Surrogate-model predictions

According to ML-r2SCAN+rVV10, Pm-3m NbRh3(111) on P63/mmc Tl(0001) has a work of separation of 2.38 J/m².
According to ML-r2SCAN+rVV10, hexagonal ZrB₂ (10-11)/hexagonal WC (10-11) has a work of separation of 3.86 J/m².